According to ML-r²SCAN, rhombohedral Sc4Ru2LaZn [R-3m] has a shear modulus of 28.2 GPa.

According to ML-r²SCAN, the tetragonal Y2CdSi2 (210) surface [P4/mbm] has a work function φ of 3.81 eV.

At the ML-r2SCAN+U level, hexagonal Mg2W3O8 [P63mc] shows a low-frequency dielectric constant of 11.2.

According to ML-r²SCAN, Hf2PdCu3Al2 [P3m1] has a plasma frequency ω_p of 3.36 eV.

According to ML-r²SCAN, the K–Fe exchange defect in tetragonal Sr2KFeO3S [I41/a] (charge: 0) has an energy cost of swapping two nearby atoms of 3.67 eV.

At the ML-r²SCAN level, the orthorhombic Y2Rh3Ga9 (010) surface [Cmcm] shows a work function φ of 3.84 eV.

According to an ML model of the study of adsorption in HSE06 (starting from r2SCAN's structures), the trigonal PtNi3Mo2 (20-21) surface [P-3m1] has a N adsorption energy (HSE06) of -1.12 eV.

At the ML-r²SCAN level, glassy S0.45P0.33Se0.22 (remark: a learned potential made the glass) shows a dielectric constant κ (static) of 7.5.

At the ML-r2SCAN+rVV10 level, glassy silicon yttrium boron oxynitride (Y/(Si+Y+B) = 0.23, B/(Si+Y+B) = 0.22, N/(N+O) = 0.2) (remark: a learned potential made the glass) shows an energy of formation ΔE_f of -2.68 eV atom⁻¹.

According to ML-r2SCAN+rVV10, LiAuBr2 [C2/m] has an estimated band-gap energy of 2.47 eV.

According to ML-r²SCAN, W alloyed with H (T = 850 K) has a grain-boundary segregation free energy ΔG_seg of -1.37 eV.

According to ML-HSE, orthorhombic LaNiO3 [Pbcm] has an electronic dielectric constant of 8.2.

At the ML-HSE06 with spin–orbit coupling level, the In0.25Ga0.75As0.6875Sb0.3125–In0.1875Al0.8125As heterointerface (substrate: In0.875Al0.125As(001)) (remark: this method failed a lab check) shows an E_c(second layer) - E_c(first layer) of 0.64 eV.

According to ML-r2SCAN+rVV10 with HSE06 band edges, P42/mnm ZnF2(110) on R-3c Al2O3(11-23), fit 3 has an E_v(film) - E_v(substrate) of -1.33 eV.

At the ML-HSE level, glassy silicon lanthanum oxynitride (La/(Si+La) = 0.43, N/(N+O) = 0.32) (remark: a learned potential made the glass) shows an estimated energy gap including band tails of 4.26 eV.

At the ML-r2SCAN with HSE06's shift level, glassy Nb0.55Y0.45O2.05 (remark: a learned potential made the glass; this method failed a lab check) shows an estimated E_g (Tauc) of 4.45 eV.

According to ML-r2SCAN+rVV10, tetragonal Cs3Cd2F7 [I4/mmm] has a bulk modulus of 50.8 GPa.

At the ML-r2SCAN+rVV10 level, AlAsO4 (01-12) [P3121] deposited on Si3Ge (112) [P-4m2] [diamond structure (110)], coincidence cell 3 (remark: this method failed a lab check) shows an interfacial work of separation of 1.75 J m⁻².

At the ML-r²SCAN level, an isolated Zr solute atom in fcc In shows a solution energy E_sol (elemental solute reference) of -0.46 eV.

According to ML-r2SCAN+rVV10 with HSE06 band edges, monolayer WSSe (S side down) on IrTe2 (remark: this method failed a lab check) has an n-type SBH of 0.85 eV.

According to ML-r²SCAN, tetragonal HgMg4O5 [I-4m2] has an effective mass of electrons of 0.34 m_e.

According to ML-r²SCAN, orthorhombic Y2Co5Cu5 [Pmmm] has a bulk modulus of 133 GPa.

At the ML-r2SCAN+rVV10 with HSE06 band edges level, Cu(001) on TiO2(001) (brookite structure) shows an n-type SBH of 0.51 eV.

According to ML-r²SCAN, the trigonal Pr2SeS2 (0001) surface [P-3m1] (remark: 4f levels left out) has an ionization potential of 6.39 eV.